Estimates from a network trained on simulations for known or invented materials (not calculations).

We ran ML-DFT (PBEsol) on Y5ScN4 (11-20) [P63/mmc] and found that its work function φ is 2.76 eV.

When Mo2TcLi (201) [P42/mmc] is calculated with ML-DFT (r2SCAN), the work function φ is 3.91 eV.